Surrogate-model predictions for possibly hypothetical materials.

According to ML-r²SCAN+rVV10, C12H16BrFN2Pd (#2) has an estimated band gap Eg of 2.86 eV.